Estimated by a model fitted to DFT

rhombohedral LaAlO3, Mn-on-Al substitution directly beside the V_La defect by ML-HSE06 => complex binding energy with E_F at the conduction band's bottom -0.89 eV
2H-AlN, nearest-neighbor pair of substitutional tin on the aluminum sublattice and hafnium on the aluminum site by estimated HSE06 => binding energy (positive if they attract) (between neutral defects) 1.74 eV
2H-WS2, Al_W-F_i complex by surrogate HSE06 => binding energy of the complex formed via Al_W(-1) + F_i(-1) → Al_W–F_i(-2) -0.12 eV
α-quartz SiO2, first-neighbour pair formed by the Ge-on-Si substitution and substitutional Sr on the Si site by ML-HSE06 => defect-pair binding energy for Ge_Si(0) + Sr_Si(+1) → Ge_Si–Sr_Si(+1) 0.42 eV
germanium, interstitial Li as a nearest neighbour of a single P atom replacing Ge by ML-HSE06 => binding energy at E_F = the conduction band's bottom 0.02 eV
θ-Al2O3, Be_Al substitution next to a Li interstitial by ML-predicted HSE06 => binding energy (positive if they attract) (Fermi level at the valence band's top) 0 eV
crystalline InGaZnO4, with Ga and Zn ordered in rows, one Zr atom in place of a host Ga atom and Cd on the Ga sublattice on neighbouring sites by ML-HSE06 => binding energy for all-neutral constituents 2.87 eV
magnesium oxide MgO [Fm-3m], Be interstitial defect next to a vanadium interstitial defect by surrogate HSE06 => binding energy E_b for neutral pair from neutral constituents (isolated defects minus complex) 0.99 eV
wurtzite GaN, Si_N-V_Ga pair by ML-estimated HSE06 => reaction energy gain for Si_N(+1) + v_Ga(+1) → Si_N–v_Ga(+2) 6.1 eV
β-Si3N4, substitutional Ca on the Si site with a single B atom replacing Si as its nearest neighbour by ML-estimated HSE06 => energy released by the reaction B_Si(-1) + Ca_Si(-2) → B_Si–Ca_Si(-3) -0.82 eV
Cu2O [Pn-3m], F_O-Ga_Cu pair by ML-predicted HSE06 => pair binding energy for a Fermi level at the valence band's top -0.2 eV
m-ZrO2, extra K atom between lattice sites with Ca at a site normally held by Zr as its nearest neighbour by ML-estimated HSE06 => binding energy of the complex formed via Ca_Zr(0) + K_i(+1) → Ca_Zr–K_i(+1) 0.42 eV
polar orthorhombic HfO2, Se on O's site next to Sn on Hf's site by surrogate HSE06 => binding energy (attraction positive) for Se_O(+8) + Sn_Hf(0) → Se_O–Sn_Hf(+8) 0.18 eV
C [Fd-3m], complex of Sn on the C site and a N interstitial by ML-estimated HSE06 => energy released by the reaction Sn_C(0) + N_i(0) → Sn_C–N_i(0) 0.49 eV
hafnon, HfSiO4, Cd on Si's site next to Ti on Hf's site by ML-HSE06 => binding energy (positive if they attract) (Cd_Si(-1) + Ti_Hf(0) → Cd_Si–Ti_Hf(-1)) 0.61 eV
zinc-blende InP, Hf on In's site next to Se on P's site by ML-estimated HSE06 => binding energy for Hf_In(+1) + Se_P(+1) + 2 e⁻ → Hf_In–Se_P(0) -0.42 eV
bixbyite In2O3, arsenic replacing an indium atom paired with an extra, interstitial copper atom by estimated HSE06 => binding energy (positive if they attract) (As_In(+2) + Cu_i(+1) → As_In–Cu_i(+3)) -0.23 eV
β-Ga2O3, Ca occupying one Ga site immediately neighbouring the O monovacancy by ML-predicted HSE06 => stabilization energy of the pair in Ca_Ga(-1) + v_O(0) → Ca_Ga–v_O(-1) 0.31 eV
silicon, one Cl atom in an interstitial position as a nearest neighbour of one H atom in an interstitial position by surrogate HSE06 => binding energy evaluated at mid-gap 1.27 eV
cassiterite (SnO2), nearest-neighbour configuration of interstitial N and one Sb atom in place of a host Sn atom by ML-estimated HSE06 => fixed-charge binding energy (q = +1) 0.07 eV
B4 ZnO, Li_Zn substitution paired with substitutional P on the O sublattice by estimated HSE06 => binding energy for Li_Zn(-1) + P_O(+3) → Li_Zn–P_O(+2) 2.57 eV
Hf0.5Zr0.5O2 in hafnia's polar orthorhombic form, with Hf and Zr in alternate (001) planes, first-neighbour pair formed by As substituting for Zr and a single Ta atom replacing Zr by ML-predicted HSE06 => E_B (neutral) 1.91 eV
rutile GeO2, W occupying one Ge site and Ag occupying one Ge site on neighbouring sites by ML-predicted HSE06 => charge-conserving binding energy for Ag_Ge(-2) + W_Ge(+2) → Ag_Ge–W_Ge(0) 2.17 eV
3C-SiC, C vacancy paired with interstitial K by surrogate HSE06 => binding energy with pair and constituents neutral 1.47 eV
molybdenite (MoS2) [P63/mmc], Zn at a Mo site beside Be on the Mo site by estimated HSE06 => binding energy of the pair in charge state 0 1.09 eV
zircon (ZrSiO4), Mg-on-Si substitution adjacent to a single Ta atom replacing Zr by surrogate HSE06 => binding energy for all-neutral constituents 4.45 eV
fluorite CeO2, Sr occupying one Ce site as a nearest neighbour of one Ce atom in an interstitial position by ML-estimated HSE06 => binding energy (positive if they attract) (Sr_Ce(-2) + Ce_i(+2) → Sr_Ce–Ce_i(0)) 1.09 eV
sinoite (Si2N2O), nearest-neighbour configuration of one N atom in place of a host O atom and substitutional Ag on the Si site by estimated HSE06 => charge-neutral pair binding energy 1.78 eV
zinc-blende BAs, one N atom in an interstitial position adjacent to Mg substituting for B by ML-predicted HSE06 => fixed-charge binding energy (q = -1) 0.35 eV
anatase (TiO2), complex of Cl on the O sublattice and Ti at an interstitial site at nearest-neighbour separation by ML-predicted HSE06 => defect-pair binding energy for Cl_O(+3) + Ti_i(+4) → Cl_O–Ti_i(+7) -1.17 eV